Estimated by a model fitted to DFT

crystal  method  remark  interfacial work of separation [J/m²]
hexagonal VB2(10-11) deposited on cubic CdS(111)A  ML-r2SCAN+rVV10  this method failed a lab check: work of separation  1.22
Fd-3m LiGa(110) on C2/m BaBiO3(10-1)  ML-r2SCAN+rVV10  this method failed a lab check: work of separation  2.71
antifluorite Mg2Si(111) deposited on cubic InSb(111)A  ML-r2SCAN+rVV10  -  1.01
P63/mmc Mg(0001) on F-43m GaAs(111)B  ML-r2SCAN+rVV10  this method failed a lab check: work of separation  1.28
hexagonal Ni3N(0001) deposited on bcc Nb(111)  ML-r2SCAN+rVV10  -  5.2
Pa-3 PdSb2(100) on Im-3m Nb(100)  ML-r2SCAN+rVV10  -  2.91
P-3m1 CaCd2As2(0001) on P-3m1 Tm2O2S(0001)  ML-r2SCAN+rVV10  -  0.72
P4/nmm HfSiS(001) on Fm-3m Al(111)  ML-r2SCAN+rVV10  -  0.62
cubic Ca(100) deposited on β′-NbRu(111)  ML-r2SCAN+rVV10  -  2.94
Pm-3m LuMg(100) on Fd-3m Ti2C(100)  ML-r2SCAN+rVV10  -  2.34
L12 NbIr3(110) deposited on cubic ScAl3(100)  ML-r2SCAN+rVV10  -  5.58
cubic YbHg(100) deposited on cubic HoTl(110)  ML-r2SCAN+rVV10  -  1.96